PtZnO (P3m1) | ML-HSE06 hybrid DFT | estimated band gap 0.00 eV